formula	functional	remark	work of separation (WoS) [J/m^2]
VB(111) on a RbHoSe$_2$(0001) substrate	ML-r2SCAN+rVV10	this method failed a lab check	0.37
P213 RuSi(110) on I41/amd YVO4(100)	ML-r2SCAN+rVV10	this method failed a lab check	1.07
PtCoO$_2$(11$\bar{2}$0) on a Zn$_2$V$_2$O$_7$(111) substrate	ML-r2SCAN+rVV10	this method failed a lab check	1.45
NbGa$_3$(001) on a TaNi$_2$(110) substrate	ML-r2SCAN+rVV10	this method failed a lab check	3.95
InGaSb$_2$(001) [zincblende (100)] on an InP(110) substrate	ML-r2SCAN+rVV10	this method failed a lab check	0.81
P6/mmm MgB2(10-11) on I4/mcm KInTe2(110)	ML-r2SCAN+rVV10	this method failed a lab check	0.46
MoO$_3$(100) on a PbS(110) substrate	ML-r2SCAN+rVV10	this method failed a lab check	0.37
SrNbO$_3$(010) on a CuNbO$_3$(110) substrate	ML-r2SCAN+rVV10	this method failed a lab check	2.03
KCuO$_2$(110) on a GaAs(110) substrate, lattice match 2	ML-r2SCAN+rVV10	this method failed a lab check	0.37
SrAg$_5$(0001) on a tetragonal GeO$_2$(100) substrate	ML-r2SCAN+rVV10	this method failed a lab check	1.28
Bi$_2$Se$_3$(0001) on a NiSi$_2$(111) substrate	ML-r2SCAN+rVV10	this method failed a lab check	0.50
PdCu$_3$(111) on a Nb(100) substrate	ML-r2SCAN+rVV10	this method failed a lab check	3.52
BeS(110) on a CdTe(111)B substrate	ML-r2SCAN+rVV10	this method failed a lab check	0.26
Ti$_2$InN(0001) on a PtCoO$_2$(01$\bar{1}$2) substrate	ML-r2SCAN+rVV10	this method failed a lab check	4.83
Ir$_4$Si$_5$(10$\bar{1}$) on a ScGe(010) substrate, lattice match 3	ML-r2SCAN+rVV10	this method failed a lab check	2.58
NbPd$_3$(001) on an Au(111) substrate	ML-r2SCAN+rVV10	this method failed a lab check	3.56
Ni(111) on a rhombohedral MoS$_2$(0001) substrate	ML-r2SCAN+rVV10	this method failed a lab check	1.38
In(101) on an InSe(0001) (P6$_3$/mmc) substrate	ML-r2SCAN+rVV10	this method failed a lab check	0.33
Ta$_2$C(10$\bar{1}$0) on a GaYP$_2$(100) (P$\bar{4}$m2) [zincblende (110)] substrate	ML-r2SCAN+rVV10	this method failed a lab check	3.38
K$_2$O(111) on a Na$_3$P(0001) substrate, lattice match 2	ML-r2SCAN+rVV10	this method failed a lab check	0.57
InAs(110) on a Ca$_2$Ta$_2$O$_7$(100) substrate, lattice match 2	ML-r2SCAN+rVV10	this method failed a lab check	0.74
Ti$_5$Si$_4$(001) on a Cu$_2$O(111) substrate	ML-r2SCAN+rVV10	this method failed a lab check	3.46
P63/mmc Mo2GaC(0001) on Fm-3m NaF(100)	ML-r2SCAN+rVV10	this method failed a lab check	0.48
MoC(11$\bar{2}$0) on an InSe(0001) (P$\bar{6}$m2) substrate	ML-r2SCAN+rVV10	this method failed a lab check	0.96